# Output of a DFT surrogate

Calculations on F-43m GaP(110) on Cmc21 Ge2ON2(100) with ML-r2SCAN+rVV10 yield a shortest distance across the interface of 1.78 Å.
Calculations on a Ti(0001)/GeS(100) stack, lattice match 2 with ML-r2SCAN+rVV10 yield a shortest distance across the interface of 2.37 Å.
Calculations on a hexagonal ZnS(0001)A [4H polytype]/SiC(110) (F-43m) stack with ML-r2SCAN+rVV10 yield a shortest distance across the interface of 1.98 Å.
With ML-r2SCAN+rVV10, we obtain for Fm-3m NdS(100) on R-3 In6WO12(0001) a shortest distance across the interface of 2.27 Å.
Calculations on an YSe(100)/K2O(111) stack with ML-r2SCAN+rVV10 yield a shortest distance across the interface of 3.11 Å.
With ML-r2SCAN+rVV10, we obtain for a Rb2CaH4(001)/BaF2(111) stack a shortest distance across the interface of 2.71 Å.
Calculations on a TmAu(110)/hexagonal CdSe(11-20) stack with ML-r2SCAN+rVV10 yield a shortest distance across the interface of 2.72 Å.
Calculations on P-62m Pd2Si(11-21) on R3c LiTaO3(11-20) with ML-r2SCAN+rVV10 yield a shortest distance across the interface of 1.61 Å.
Calculations on a HfH2(101)/LaBi(100) stack with ML-r2SCAN+rVV10 yield a shortest distance across the interface of 2.47 Å.
With ML-r2SCAN+rVV10, we obtain for a MnPd(001)/Cu2HgGeS4(001) stack a shortest distance across the interface of 2.42 Å.
Calculations on Fm-3m Li2S(111) on Pnma GdScO3(110) with ML-r2SCAN+rVV10 yield a shortest distance across the interface of 1.83 Å.
Calculations on a NaCl(110)/RuIn3(101) stack with ML-r2SCAN+rVV10 yield a shortest distance across the interface of 2.70 Å.
With ML-r2SCAN+rVV10, we obtain for Fm-3m NaI(100) on I23 Bi12SiO20(100) a shortest distance across the interface of 2.32 Å.
Calculations on a CsO(011)/Mo(110) stack with ML-r2SCAN+rVV10 yield a shortest distance across the interface of 3.63 Å.
Calculations on a Cu2SnTe3(010)/rhombohedral LaAlO3(01-12) stack with ML-r2SCAN+rVV10 yield a shortest distance across the interface of 1.93 Å.
With ML-r2SCAN+rVV10, we obtain for P63/mmc Mg(10-11) on Fddd TiSi2(111) a shortest distance across the interface of 2.55 Å.
With ML-r2SCAN+rVV10, we obtain for P-3m1 La2O3(0001) on P21/c Pb2O3(100) a shortest distance across the interface of 2.31 Å.
Calculations on a SrCN2(01-12)/rhombohedral InSe(0001) stack with ML-r2SCAN+rVV10 yield a shortest distance across the interface of 3.27 Å.
With ML-r2SCAN+rVV10, we obtain for Pa-3 CoS2(100) on Fm-3m CaSe(100) a shortest distance across the interface of 2.89 Å.
Calculations on a TiAl3(001)/Cu(111) stack with ML-r2SCAN+rVV10 yield a shortest distance across the interface of 2.40 Å.
Calculations on Pm-3m VIr3(110) on Amm2 BaTiO3(010) with ML-r2SCAN+rVV10 yield a shortest distance across the interface of 1.81 Å.
With ML-r2SCAN+rVV10, we obtain for a Zr(0001)/CaMoO4(112) stack a shortest distance across the interface of 2.04 Å.
Calculations on a ScS(100)/WS2(0001) stack with ML-r2SCAN+rVV10 yield a shortest distance across the interface of 2.79 Å.
Calculations on a LiF(100)/ZnV2O6(001) stack with ML-r2SCAN+rVV10 yield a shortest distance across the interface of 2.00 Å.